Cs3MnTeAs7 in P3m1 / ML-r2SCAN+rVV10 / effective mass of holes 1.64 m_0
barium aluminum niobate (Ba2AlNbO6) in Fm-3m / ML-DFT (r2SCAN) / effective mass of holes 1.95 m_0
Ca5Sn2P6 in Pbam / ML-DFT (r2SCAN) / effective mass of holes 0.53 m_0
CsKNaBe2F10 in C2/c / ML-DFT (r2SCAN) / effective mass of holes 16.7 m_0